All values below are estimates from a machine-learned model of what the named method would give, not calculations or measurements. Some random noise has been added.

This section concerns a single Au interstitial trapped by the Ge4V cluster in silicon (remark: all defects neutral), whose binding energy of the added interstitial in ML-HSE06 is 5.1 eV.
Note that the ML-r2SCAN work of adhesion (energy per area to part the interface into relaxed surfaces, leaving the impurity where the energy is lower) for the La(001)/Nb2C(01-11) (anti-CdI2 structure) stack with 7.5 atoms/nm² of H between the layers (remark: not checked against measurements) is 1.7 J/m².
The ML-r2SCAN+rVV10 relaxed interfacial work of separation for an interface holding 12.6 atoms/nm² of B between Pb(001) and TaSi2(10-11) (C40 structure) (remark: this method has passed no lab check, and failed one on pairs that react) is 0.9 J/m2.
When Si containing the W-on-Si substitution and Li on the Si sublattice as nearest neighbours is treated with ML-HSE06, the complex binding energy (sum of the two neutral formation energies minus that of the neutral pair) is about 1.99 eV.
For Mo on Si(110) with an interstitial N atom at the interface (remark: an idealized interface), the interface segregation energy expected from ML-r2SCAN is about -1.95 eV.
Entry for Re(0001) deposited over S at 1/3 monolayer coverage on MgO(110) (rock salt structure) (remark: this method failed a lab check: a work of adhesion's change between two substrates): ML-r2SCAN+rVV10 relaxed adhesion energy (work per area to split the interface, minimized over which surface keeps the impurity) = 0.8 J/m².
The table lists the ML-HSE06 defect binding energy (pair and separate parts all uncharged, positive means bound) for the first-neighbour pair formed by interstitial S and H on the O sublattice in Cu2O (Pn-3m) as 1.78 eV.
According to ML-r2SCAN, the best-site segregation energy (interface minus semiconductor interior) for an interstitial Mn atom at the amorphous Al0.8Y0.2O1.5/Ge(001) interface (remark: an idealized interface; a learned potential made the glass) equals about -1.2 eV.
Next is P on a host lattice site at the interface of Si(111) with an overlayer of CaGe2 (CaSi2 type) (remark: an idealized interface), where ML-r2SCAN puts the segregation energy at about -1.10 eV.
Within ML-r2SCAN, the dopant segregation energy (best interface site relative to the semiconductor interior, negative if the interface is preferred) for one Se atom in place of a host Si atom at the interface between Zr5Si3 and Si(111) (remark: an idealized interface) comes to -2.65 eV.
ML-HSE06 | the nearest-neighbour configuration of a single O vacancy and one S atom in place of a host O atom in θ-Al2O3 | binding energy (neutral pair relative to its separate neutral parts, positive if bound) | about -0.2 eV
Here the trapping energy (energy released when the neutral cluster binds one more neutral interstitial) for germanium containing an interstitial Zr atom attached to the dopant-decorated vacancy Si3V is given by ML-HSE06 as 3.3 eV.
With ML-r2SCAN+rVV10, the relaxed work of separation for Ru(0001)/B-ended aluminium diboride-type HfB2(0001) with B at a coverage of 0.44 ML between film and substrate (remark: this method has passed no lab check, and failed one on pairs that react) is 4.03 J/m².
ML-r2SCAN | substitutional Mg on the Si site at the boundary between SiGe(110) and a film of Li (bcc) (remark: an idealized interface) | best-site segregation energy (interface minus semiconductor interior) | -1.5 eV
Note that the ML-r2SCAN+rVV10 interfacial work of separation for Au(001) on CuAl2-type W2B(101) with Zr at a dose of 1.1e15 cm^-2 between them (remark: this method has passed no lab check, and failed one on pairs that react) is about 3.9 J/m2.
For the dopant segregation energy of an interface between Pt5Ga3 and SiGe(110) containing Ga occupying one Si site (remark: an idealized interface), ML-r2SCAN yields -0.4 eV.
